{"compound": "PdSn on top of β-Ga2O3 (010)", "method": "ML-r²SCAN with HSE06 band edges", "remark": "this method failed a lab check", "n-type barrier height [eV]": 0.98}
{"compound": "TiPt3 on top of H-terminated diamond (100)", "method": "ML-r²SCAN with HSE06 band edges", "remark": "this method failed a lab check", "n-type barrier height [eV]": 4.90}
{"compound": "amorphous Zr0.65Si0.35O2", "method": "ML-r²SCAN+rVV10", "remark": "a learned potential made the glass", "mass density (ρ) [g/cm³]": 4.34}
{"compound": "PtCoHf2 (001) surface", "space_group": "Cmcm, no. 63", "method": "ML-r²SCAN+rVV10", "surface energy σ [J/m2]": 2.24}
{"compound": "Ca3Ni4Ga2", "space_group": "C2/m", "method": "ML-r2SCAN", "rigidity modulus [GPa]": 29.7}
{"compound": "GaAsSb (Sb fraction 0.5625)/In0.1875Al0.8125As0.5625Sb0.4375 interface (substrate: InP(001))", "method": "ML-HSE06 + spin-orbit coupling", "remark": "this method failed a lab check", "valence-band edge of GaAs0.4375Sb0.5625 above that of In0.1875Al0.8125As0.5625Sb0.4375 [eV]": 0.42}
{"compound": "Ag2Ge2S7", "space_group": "Pnnm, no. 58", "method": "ML-r²SCAN+rVV10", "remark": "without LO-TO splitting", "ω_max(Γ) [cm-1]": 473}
{"compound": "Ni (001) deposited on WO3 (001)", "method": "ML-r²SCAN+rVV10 with HSE06 band edges", "n-type barrier height [eV]": 0.21}
{"compound": "ZnSr4Si17O39 (111) surface", "space_group": "Cc, no. 9", "method": "ML-r2SCAN", "surface energy σ [J/m2]": 1.35}
{"compound": "PuBi2Y3O9", "space_group": "P-3m1, no. 164", "method": "ML-r2SCAN", "conduction-band effective mass [m₀]": 2.16}
{"compound": "kieserite (MgSO4·H2O)", "system": "Li incorporated on the Mg sublattice", "method": "ML-r²SCAN with HSE06 band edges", "remark": "further charges may be stable", "transition level ε(0/-) measured from the VBM [eV]": 1.98}
{"compound": "I4/m CsAgO(100) on Pm-3m BaSnO3(100), fit 3", "method": "ML-r²SCAN+rVV10", "remark": "this method failed a lab check", "work of separation [J/m2]": 1.05}
{"compound": "LaCuZrN2", "space_group": "P4/nmm", "method": "ML-r2SCAN", "bulk modulus K [GPa]": 151}
{"compound": "AuMo7BiSn7Cu42Al6", "space_group": "P4/mmm, no. 123", "method": "ML-r2SCAN", "formation energy from the elements [eV atom⁻¹]": -0.02}
{"compound": "Cs4RbKSb2", "space_group": "P-6m2", "method": "ML-HSE06", "predicted bandgap energy [eV]": 0.66}
{"compound": "Pd3AlH", "space_group": "P4/mbm", "system": "(101) surface", "method": "ML-r²SCAN+rVV10", "vacuum work function [eV]": 4.81}